Surrogate-model predictions

Ga(001) on Sc5Si3(0001) by ML-r2SCAN+rVV10 => work of separation W_sep 3 J/m²